Estimates, from a fitted model

Columns: ML-estimated fundamental gap [eV]; ML-estimated volume per atom [Å³]; ML-estimated enthalpy of formation [eV/atom]
Na2LuGaS4 = 3.42 21.6 -1.6
Li5Be3Ga7Se16 = 3.37 21.8 -1.0
Zn3Te2Se = 2.21 26.1 -0.69
KAl0.51Te1.49O6 = 2.72 13.75 -1.7
YbBr2.7Cl0.3 = 3.41 31.9 -2.1
Sb2PtS6 = 1.17 21.7 -0.30
Ca2NbAs3 = 0.97 23.9 -1.0
Ti6Sn2BCl17 = 1.89 23.8 -1.7
RbAg2AsS4 (I-42m, #121) = 2.42 24.5 -0.45
Hg0.85Zn0.15S = 1.22 24.1 -0.34
PtClI (Pnma, #62) = 1.75 28.3 -0.31
In2B(AsO4)3 = 4.25 13.05 -1.8
CuRh2V2H6O12 (Pbca, #61) = 2.02 10.06 -1.4
SiO1.8S0.2 = 6.97 14.89 -2.9
CsZr0.64W1.36O6 = 3.52 16.28 -2.6
AlTlS2 = 2.74 24.1 -1.0
In0.75Te3Ga0.25Si (R-3, #148) = 0.87 30.8 -0.30
Si0.4Sn0.6 = 0.62 27.9 0.04
In0.2Ga0.8P = 2.24 21.3 -0.48
CsAl5Cd4Te12 = 2.24 32.9 -0.63
CeCu1.49As10.51 = 0.44 21.3 -0.28
Pr3Si2S7.14Se0.86I = 2.72 24.3 -1.7
Ag4Sn5As8Se24 (C2/m, #12) = 1.17 24.9 -0.25
Zn1.31Be1.69As2 = 1.21 16.44 -0.28